Surrogate-model predictions for materials that may not exist (not calculations)

[ML-r2SCAN] intermetallic ZnAl3 (space group P-6m2), (10-10) face: surface energy = 0.87 J/m2